These calculated values have been blurred a little, so none is exact.

According to approximate HSE, the transition level above valence band (-2/-3) for the As-vacancy pair (As_Si–V_Si) in 4H-SiC (remark: As_Si–v_Si can rearrange into a lower defect) equals 2.6 eV.
Our approximate r²SCAN estimate of the transition level above valence band (+1/-1) for the Si-O pair (Si_La–O_i) in hexagonal La2O3 (P-3m1, #164) is about 0.7 eV.
If you need the energy relative to the main interface site (in place of As, in the third atomic layer of GaAs) for the C-on-As or C-on-P substitutional defect at the interface of In0.5Ga0.5P on (001) GaAs (1.56×10¹⁴ per cm²), approximate r²SCAN gives about 0.05 eV.
Here the metastable transition level below conduction band (0/-1) for the B-O pair (B_Ga–O_As) in GaAs is given by approximate HSE as 0.64 eV.
Approximate r²SCAN predicts the upper bound on the migration barrier (in all three dimensions) for Ge migration by the interstitial mechanism in TiO2 (P42/mnm, rutile, charge +4) (remark: The test that the top is a first-order saddle didn't settle) to be 1.21 eV.
Going by approximate r²SCAN, the segregation energy (from the interior of AlAs) for Se in place of As at the interface of AlAs on GaAs(001) (0.78×10¹⁴ per cm²) should be -0.03 eV.
What does approximate r²SCAN give for the lowest energy found relative to the nearest pair (charge 0, 3.26 Å apart) of the F-La pair (F_O–La_Hf) in ferroelectric orthorhombic HfO2? about 0.41 eV.
Estimated upper bound on the migration barrier (in all three dimensions) for diffusion of interstitial As in HfSiO4 (I4_1/amd, #141, zircon-type, singly negative) (approximate r²SCAN): about 0.78 eV.
